ML-r²SCAN predicts that Sr2Zn2Ge in C2/m, No. 12 has a magnetic moment of 0.001 μB/atom.